Machine-learning estimates.

Task: estimate the ML-r²SCAN+U and HSE06 result for Ca2NiMoO6 [P-1].
Answer: static dielectric constant 22

Q: What does ML-r²SCAN with hybrid band edges give for the a-Ti0.5Sc0.5O1.5N0.17/GaN interface (remark: a learned potential made the glass; this method failed a lab check)?
A: The electron barrier is 0.8 eV.

Q: What does ML-r²SCAN+rVV10 give for a neutral Se vacancy in ThMo6Se6S2 [R-3] (Se-rich)?
A: The formation energy is 3.6 eV.

Q: What does ML-r²SCAN+rVV10 with HSE06 band edges give for monolayer HfSe2 on Sc(0001) (remark: this method failed a lab check)?
A: The electron barrier is 0.2 eV.

Task: estimate the ML-r²SCAN+rVV10 with HSE06 band edges result for 1L-PdSe2/graphite (remark: this method failed a lab check).
Answer: electron barrier 1.0 eV

Task: estimate the ML-r²SCAN+rVV10 with HSE06 band edges result for 1L-BiOCl/ZrSiTe (remark: this method failed a lab check).
Answer: electron barrier 0.2 eV

Q: What does ML-r²SCAN+U give for MnV(PO4)2 [P1] (at 300 K)?
A: The isotopically pure lattice thermal conductivity is 3.2 W/(m K).

Task: estimate the ML-r²SCAN result for paired Co-on-Ga and Ga-on-Co antisites in CoGa2 [P4/mmm, no. 123] (charge: 0).
Answer: energy to exchange two nearby atoms 2.0 eV

Q: What does ML-r²SCAN+U give for HoCoB5O10 [P21/c, no. 14]?
A: The electron effective mass is 45 m_e.

Q: What does ML-r²SCAN give for a (301)-oriented CaGa2O4 surface [Pnma, no. 62]?
A: The ionization potential is 5.7 eV.

Task: estimate the ML-r²SCAN+U result for Sr3La2WO9 [P-3m1, no. 164].
Answer: electron effective mass 1.4 m_e

Q: What does ML-r²SCAN and PBEsol+U give for BaNa4PuSc3GeS11 [P-1, no. 2]?
A: The electronic permittivity is 6.1.

Task: estimate the ML-GW (G₀W₀@r²SCAN) result for Sc5Sb3O12 [I-43m, no. 217].
Answer: predicted band gap 4.7 eV

Q: What does an ML model of a dielectric-dependent hybrid with spin–orbit coupling give for the BaxCa1−xHfO3 (x = 0.5)/KTaxSb1−xO3 (x = 0.25) interface (substrate: LaScO3(001)) (remark: this method failed a lab check)?
A: The hole barrier from the first layer into the second is -0.1 eV.

Q: What does ML-r²SCAN, quasi-harmonic to first order give for ZrFe4Al [F-43m]?
A: The mean linear thermal expansion at 300 K by r2SCAN is 12 10⁻⁶/K.

Q: What does ML-r²SCAN give for PdSn3 on AlP(110)?
A: The interface energy is 0.9 J/m².